Machine-learning estimates, not calculations

At the surrogate r2SCAN+rVV10 level, hexagonal Cr₂AlC(0001) on cubic ScPd₃(111) shows a work of separation of 4.56 J/m². According to surrogate r2SCAN+rVV10, cubic SrTl(110) on monoclinic ZnWO₄(110) (remark: this method failed a lab check: work of separation) has a work of separation of 1.79 J/m². According to surrogate r2SCAN+rVV10, cubic BeTe(110) on rhombohedral AlF₃(101̄4) has a work of separation of 0.79 J/m². At the surrogate r2SCAN+rVV10 level, cubic NdB₆(111) on orthorhombic BaAg₂(011) shows a work of separation of 1.06 J/m². At the surrogate r2SCAN+rVV10 level, cubic Nb₃Ge(100) on rhombohedral LaAlO₃(112̄0) (remark: this method failed a lab check: work of separation) shows a work of separation of 1.89 J/m². At the surrogate r2SCAN+rVV10 level, orthorhombic KAuO₂(001) on tetragonal ZnSnSb₂(101) shows a work of separation of 0.48 J/m². At the surrogate r2SCAN+rVV10 level, trigonal Ti₃O(101̄0) on rhombohedral Ti₅Al₂C₃(0001) shows a work of separation of 3.48 J/m². According to surrogate r2SCAN+rVV10, cubic Li(100) on hexagonal BaAgSb(101̄0) (remark: this method failed a lab check: work of separation) has a work of separation of 0.78 J/m². At the surrogate r2SCAN+rVV10 level, the Pb(001)/MgTiO₃(101̄4) interface (remark: this method failed a lab check: a work of adhesion's change between two substrates) shows a work of separation of 0.41 J/m². At the surrogate r2SCAN+rVV10 level, Ag(001) on Ti5Si3(10−10) (Mn5Si3 structure) (remark: this method has passed no lab check, and failed one on pairs that react) shows a work of separation of 2.46 J/m². According to surrogate r2SCAN+rVV10, orthorhombic Sr₃GeO(010) on SiO₂(001) (P4₁2₁2) has a work of separation of 3.17 J/m². According to surrogate r2SCAN+rVV10, Pm-3m ScPt3(110) on Fm-3m Pd(111) has a work of separation of 3.67 J/m². At the surrogate r2SCAN+rVV10 level, Fm-3m ScSb(100) on R-3m CuInO2(11-20) (remark: this method failed a lab check: work of separation) shows a work of separation of 1.4 J/m². At the surrogate r2SCAN+rVV10 level, Pm-3m K3OI(110) on P63mc MgTe(11-20) shows a work of separation of 0.2 J/m². At the surrogate r2SCAN+rVV10 level, tetragonal CoSn₂(110) on orthorhombic MoP₂(010) shows a work of separation of 1.99 J/m². According to surrogate r2SCAN+rVV10, P-6m2 LiPd(0001) on Fd-3m CoCr2O4(100) (remark: this method failed a lab check: work of separation) has a work of separation of 3.13 J/m². According to surrogate r2SCAN+rVV10, Pm-3m LuMg(110) on Cmmm BiTi8O7(010) has a work of separation of 2.23 J/m². According to surrogate r2SCAN+rVV10, cubic ThRh₃(110) on hexagonal YSi₂(101̄0) has a work of separation of 4.56 J/m². According to surrogate r2SCAN+rVV10, the CuAu(101)/B-terminated Mo₂B(001) interface (remark: this method has passed no lab check, and failed one on pairs that react) has a work of separation of 3.16 J/m². According to surrogate r2SCAN+rVV10, hexagonal Ru(101̄1) on rhombohedral CaSnO₃(101̄4) (remark: this method failed a lab check: work of separation) has a work of separation of 1.86 J/m². At the surrogate r2SCAN+rVV10 level, cubic Li(110) on cubic Ca(111) shows a work of separation of 1.03 J/m². According to surrogate r2SCAN+rVV10, cubic ThTe(110) on rhombohedral BiI₃(011̄2) (remark: this method failed a lab check: work of separation) has a work of separation of 1.14 J/m². At the surrogate r2SCAN+rVV10 level, hexagonal NiSb(101̄1) on cubic KF(100) (remark: this method failed a lab check: work of separation) shows a work of separation of 0.56 J/m². According to surrogate r2SCAN+rVV10, Cmc21 WP2(021) on P4/mbm Ta3B2(110) has a work of separation of 4.05 J/m².